# Neural-network predictions for real and hypothetical materials (not calculations)

When interstitial H in In2AsSb (P-4m2) is calculated with ML-HSE06 (remark: further charges may be stable), the charge-state transition level (1+/0) under the CBM is 0.0 eV.
We ran ML-r2SCAN with HSE06 band edges on hydrogen at an interstitial site in palladium tetrafluoride (PdF₄) (No. 43) (remark: further charges may be stable) and found that its charge-state transition level (1+/0) under the CBM is 1.7 eV.